Estimated by a model fitted to DFT

| formula | symmetry | case | method | migration barrier [eV] |
|---|---|---|---|---|
| tetragonal zirconia | - | Ti$_{i}$ migration, q=0 | estimated r2SCAN | 1.83 |
| rock-salt titanium carbide | - | migration of the Ca$_{C}$–V$_{C}$ pair | ML-predicted r2SCAN | 4.41 |
| rutile titanium dioxide | - | migration of the Ta$_{Ti}$–V$_{Ti}$ pair, q=-3 | ML-estimated r2SCAN | 2.43 |
| ZnSe | F-43m | S migration by the interstitial mechanism, zinc-blende, charge -2 | ML-r2SCAN | 1.14 |
| HfSiO4 | I41/amd | As migration by the vacancy mechanism, zircon-type, on O's site, paired with a vacancy of O, charge +1 | surrogate HSE06 | 2.99 |
| polar orthorhombic hafnium oxide | - | Cu$_{i}$ migration, q=-1 | ML-r2SCAN | 1.24 |
| BAs | F-43m | Cu migration by the interstitial mechanism, zinc-blende, charge -1 | ML-predicted HSE06 | 1.2 |
| zinc-blende aluminum arsenide | - | Ge$_{i}$ migration, q=0 | ML-estimated HSE06 | 0.81 |